A fitted model's guesses for materials that may not exist

crystal & symmetry & case & functional & ω at 50% κph accumulation [cm^-1] \\
\hline
Ba2ZnPN & P21/m & at T = 300 K & ML-DFT (r2SCAN) & 41.4 \\